Machine-learning estimates, not calculations

1. fluorite CeO₂, W_Ce-Si_O complex: ML-estimated HSE06 hybrid DFT (remark: shallow levels aren't counted) (+4/+2) charge transition level above the VBM 1.94 eV
2. diamond (C), Niᵢ-P_C complex: ML-HSE06 hybrid DFT (remark: shallow levels aren't counted) (+2/+1) charge transition level above the VBM 0.81 eV
3. zinc-blende GaP (F-43m, cubic), Ta_Ga-Lu_Ga complex: ML-estimated HSE06 hybrid DFT binding energy of the complex (neutral pair from neutral constituents, positive if bound) 0.16 eV
4. ZnO (P63mc), As migration by the interstitial mechanism, wurtzite, charge +5: estimated r2SCAN meta-GGA migration barrier 1.98 eV
5. alpha-Al2O3 (R-3c), Ta on Al's site next to interstitial O: estimated HSE06 hybrid DFT binding energy of the complex (Ta_Al•• + Oᵢ′′ -> (Ta_Al-Oᵢ)×, positive if bound) 3.34 eV
6. wurtzite GaN, Nᵢ-Li_Ga complex: ML-estimated HSE06 hybrid DFT binding energy of the complex (Li_Ga′ + Nᵢ• -> (Li_Ga-Nᵢ)×, positive if bound) 2.67 eV
7. monoclinic HfO₂ (P2₁/c, monoclinic), Nᵢ-Nᵢ complex: surrogate HSE06 hybrid DFT (remark: shallow levels aren't counted) (−4/−6) charge transition level above the VBM 4.27 eV
8. monoclinic ZrO₂ (P2₁/c, monoclinic), Mg_Zr-Ca_Zr complex: ML-estimated HSE06 hybrid DFT (remark: shallow levels aren't counted) (−2/−4) charge transition level above the VBM 2.05 eV
9. monoclinic Ga₂O₃, Fᵢ-O_Ga complex: ML-HSE06 hybrid DFT binding energy of the complex (neutral pair from neutral constituents, positive if bound) 2.98 eV
10. rutile GeO₂, P_Ge-As_Ge complex: surrogate HSE06 hybrid DFT (remark: shallow levels aren't counted) (+2/0) charge transition level above the VBM 3.06 eV
11. rock-salt TiC, vacancy-mediated vanadium diffusion on the Ti sublattice: estimated r2SCAN meta-GGA migration barrier 4.67 eV
12. 2H-MoS₂ (P6₃/mmc, hexagonal), Liᵢ-V_S complex: ML-estimated HSE06 hybrid DFT (remark: shallow levels aren't counted) (+1/0) charge transition level above the VBM 0.31 eV